| Formula | Space group | Case | Method | Result |
|---|---|---|---|---|
| B4Se3S3 | P-62c | temperature: 300 | ML-r2SCAN+D4 | average lattice thermal conductivity κ_L at 300 K without isotope scattering (Boltzmann transport equation, r2SCAN) 12.1 W m⁻¹ K⁻¹ |
| Nb2FeCo2Sn2O13 | #2 | temp. 300 K | ML-r2SCAN+U | lattice thermal conductivity κ_l in the absence of isotopic disorder 6.6 W m⁻¹ K⁻¹ |
| GeS2 | #142 | - | ML-r2SCAN+rVV10 | average lattice thermal conductivity κ_L at 300 K without isotope scattering (Boltzmann transport equation, r2SCAN) 1.89 W m⁻¹ K⁻¹ |
| CuRa7MnTi7O24 | #160 | temp. 300 K | ML-r2SCAN+U | lattice thermal conductivity κ_l in the absence of isotopic disorder 2.62 W m⁻¹ K⁻¹ |